Predictions of a model fitted to DFT for possibly hypothetical materials (not calculations).

Q: What does ML-r2SCAN with hybrid band edges give for an a-Al0.7Ga0.3O1.5/InGaAs2 stack (remark: a learned potential made the glass; this method failed a lab check)?
A: The electron barrier is 2.09 eV.

Task: estimate the ML-r2SCAN+rVV10 with HSE06 band edges result for WTe2(0001) [P6_3/mmc] covered by ZrSiO4(100) [I4_1/amd].
Answer: valence offset (film less substrate) -4.03 eV

Task: estimate the ML-r2SCAN result for Pt3 Sb3 Tb2 Tc4 Te9 (Cmmm, #65).
Answer: formation energy -0.56 eV/atom

Task: estimate the ML-r2SCAN+U result for the (0001) surface of Sc2MnGa4F22 (P-3m1) (from the bulk band edges).
Answer: ionization energy 10.97 eV

Q: What does ML-r2SCAN+rVV10 give for As1 Mn2 Sn1 (R-3m, #166)?
A: The formation energy is -0.21 eV/atom.

Task: estimate the ML-r2SCAN+rVV10 result for the (2-1-13) surface plane of Ag3 Gd1 Te3 (R-3, #148).
Answer: ionization energy 5.13 eV

Task: estimate the ML-r2SCAN result for the (001) surface plane of Ag1 Nd2 Rh1 (P2_1/m, #11).
Answer: adsorption energy of O by r2SCAN -2.18 eV

Task: estimate the ML-r2SCAN result for O12 Sr1 Ti3 Zn3 Zr1 (Pc, #7) (at 300 K).
Answer: isotopically pure lattice thermal conductivity 2.40 W/(m K)